Machine-learning estimates, not calculations

compound, theory, remark, work of separation [J/m²]
BiGaO3(001) [Pcca] on top of MnS(100) [Fm-3m], estimated r2SCAN+rVV10, -, 0.97
Ti5Al2C3(0001) [R-3m] on top of RbAu(110) [Pm-3m], estimated r2SCAN+rVV10, this method failed a lab check: work of separation, 1.67